FeCo2Ir9 [P4/mmm] by ML-DFT-r2SCAN -> plasma frequency ωp 4.36 eV
monolayer WSSe (Se side down) on Ru(10-10) by ML-r2SCAN+rVV10 -> work of adhesion W_adh for rigid separation 1.32 J/m²
AgCuI₄ [Pca2₁, #29] by ML-r2SCAN+rVV10 -> mh* 1.42 m_e
Cd₃ClF₇ [Cmcm, #63] by ML-DFT-r2SCAN -> CBM effective mass 0.66 m_e